# Learned estimates of DFT results for materials that may not exist (not calculations)

ScFeO3 (Pnma), O migration by the vacancy mechanism, charge: -2, path: the easiest | ML-HSE06 on a learned potential's paths | migration energy 0.63 eV
CrP2Se7 (R3) | ML-r2SCAN+rVV10 (remark: without LO-TO splitting) | maximum zone-center phonon frequency (no LO-TO splitting) 468 1/cm
As15Sb25Se60 glass (at.%) | ML-HSE06 (remark: a learned potential made the glass) | estimated gap without tail states 1.87 eV
hexagonal WC8(0001) surface (P6/mmm) | ML-r²SCAN | work function φ 4.10 eV
tetragonal Ru3MgLa4 (I4/mmm) | ML-r²SCAN | formation energy per atom -0.13 eV/atom
(Ga2O3)0.229(TiO2)0.382(MgO)0.344(P2O5)0.045 glass | ML-r2SCAN with HSE06's shift (remark: a learned potential made the glass; this method failed a lab check) | estimated Tauc gap 4.44 eV
InGa2Te3 (C2/m), N on Te's site, in the growth that favours it most | ML-r2SCAN+rVV10 with HSE06 band edges (remark: further charges may be stable) | formation energy for EF in the middle of the band gap 2.05 eV
Ge15Si25Te45S15 glass (at.%) | ML-r2SCAN+D3 (remark: a learned potential made the glass) | estimated gap without tail states 1.41 eV
weberite-type CrNiNa2F7 | ML-r2SCAN+U | formation energy per atom -2.89 eV/atom
amorphous Al0.6Si0.4O1.7 on monolayer MoTe2 | ML-r2SCAN with hybrid band edges (remark: a learned potential made the glass; this method failed a lab check) | electron barrier height 1.76 eV
ZrTaNbSe4S2 (R3m) | ML-HSE06 | estimated band-gap energy 0.00 eV
monoclinic BaIn2As4O14 (C2/c) | ML-HSE06 | electronic contribution to the dielectric constant 2.93
Al0.77Y0.23O0.947N0.368 glass | an ML model of a learned potential | mass density 3.62 g/cm³
orthorhombic Lu4GdLa3O12 (Pmm2) | ML-r2SCAN+rVV10 (remark: without LO-TO splitting) | maximum zone-center phonon frequency (no LO-TO splitting) 627 1/cm
triclinic Ta6Ba11S26 (P1) | ML-r2SCAN+rVV10 | CBM effective mass 1.02 m₀
RuB3O6 (P21/c), interstitial O | ML-DD-RSH-CAM (remark: further charges may be stable) | ε(0/+) − Ev 1.58 eV